ML-r²SCAN, quasi-harmonic to first order gives Zn2SiO4 in P4_322, No. 95 a mean linear thermal expansion at 300 K by r2SCAN of 5.5 10⁻⁶/K.
ML-r²SCAN with HSE06 band edges predicts that Ti2N on Ga2AsSb(001) (remark: this method failed a lab check) has an electron barrier of 0.10 eV.
ML-r²SCAN predicts that silicon titanium tantalum oxide glass (Si0.47Ti0.47Ta0.06O2.03) (remark: a learned potential made the glass) has a formation energy of -2.94 eV/atom.
ML-r²SCAN+rVV10 with HSE06 band edges gives BAs(110) with a W5Si3(101) overlayer (remark: this method failed a lab check) an electron barrier of 1.26 eV.
ML-r²SCAN+U+rVV10 predicts that Cs3KMnNi2I10 in R3m, No. 160 has a hole mass of 1.23 m_e.
ML-r²SCAN predicts that the Ca4TiRe3Pb4O17 (113) surface in Fmmm, No. 69 has a surface energy of 0.89 J/m2.
ML-r²SCAN+rVV10 predicts that SiAs2S5 in P-1, No. 2 has an estimated band gap of 2.11 eV.
ML-r²SCAN predicts that K2NaInP2 in Ibam, No. 72 has a hole mass of 1.51 m_e.